intermetallic Sr3Sn9Rh17 (Pmm2, #25) | ML-DFT (r2SCAN) | formation energy per atom -0.47 eV per atom
Ge0.18Sb0.29Te0.16S0.37 glass | ML-r2SCAN with HSE06's shift (remark: a learned potential made the glass; this method failed a lab check) | estimated Tauc-plot optical bandgap 0.87 eV
crystalline NbWC2 on amorphous SiO2 | ML-DFT (r2SCAN) (remark: a learned potential made the glass) | work of separation with slabs frozen at the interface geometry 0.72 J m⁻²
CaMnF6 (R-3m), (11-20) surface | ML-r2SCAN+U | VBM depth below vacuum 9.74 eV
C8H9NOS (P-1, #2) | ML-HSEsol | electronic contribution to the dielectric constant 2.98
HfTiO4 (I41/amd) | ML-PBE0 (remark: without LO-TO splitting) | highest optical phonon frequency at Γ 891 cm⁻¹
yttrium(III) oxide (P-3m1, #164), O_i | ML-DD-RSH-CAM (remark: further charges may be stable) | (+/0) thermodynamic transition level above the valence band edge 1.31 eV
amorphous Ca59Si41 oxide | ML-DFT (r2SCAN) (remark: a learned potential made the glass) | dielectric constant κ (static) 9.8
yttrium sesquisulfide (010) (Fddd, #70) | an ML model of the study of adsorption in HSE06 (starting from r2SCAN's structures) | E_ads(O) from HSE06 1.31 eV
CuCd2(AsO4)2 (P-1), (-113) surface, from the bulk band edges | ML-hybrid DFT (HSE06) | VBM depth below vacuum 8.35 eV
single-layer MoSSe (Se side down)/Ti3C2Cl2 | ML-r2SCAN+rVV10 | unrelaxed interfacial cleavage energy 0.29 J m⁻²
interface between Pt3Tc and a-Al2O3 | ML-DFT (r2SCAN) (remark: a learned potential made the glass; this method failed a lab check) | EWF 5.12 eV